Learned estimates of DFT results for possibly hypothetical materials (not calculations)

| formula | symmetry | case | method | remark | result |
|---|---|---|---|---|---|
| a-Al₀.₄₇Ti₀.₂₁Mg₀.₁₇Hf₀.₁₅O₁.₅₉ | - | - | ML-r2SCAN with HSE06's shift | a learned potential made the glass; this method failed a lab check | estimated Tauc gap 4.47 eV |
| AlP/AlAs0.5625P0.4375 on InP(001) | - | - | ML-HSE06 + spin-orbit coupling | this method failed a lab check | CBO (AlAs₀.₅₆₂₅P₀.₄₃₇₅ − AlP) 0.17 eV |
| amorphous Si58Al35Y7 oxynitride with 31% N | - | - | ML-DFT-r2SCAN | a learned potential made the glass | low-frequency dielectric constant 7.8 |
| Ca₃SnO | #221 | Y dopant on a Ca site (YCa) | ML-DFT-HSE06 | further charges may be stable | (0/1+) CTL above the VBM 0.30 eV |
| ZnY₂Te | #139 | (114) slab | ML-DFT-r2SCAN | - | work function Φ 3.26 eV |
| hexagonal MoP (10-11)/orthorhombic LaYO₃ (100) | - | - | ML-r2SCAN+rVV10 | this method failed a lab check | work of separation W_sep 1.68 J/m2 |
| KNd2NbO6 | P21/c | - | ML-DFT-HSE06 | 4f levels left out | estimated E_gap 5.12 eV |
| AlAs/In0.0625Al0.9375As0.75P0.25 on Si0.15625Ge0.84375(001) | - | - | ML-HSE06 + spin-orbit coupling | this method failed a lab check | CBO (In₀.₀₆₂₅Al₀.₉₃₇₅As₀.₇₅P₀.₂₅ − AlAs) -0.07 eV |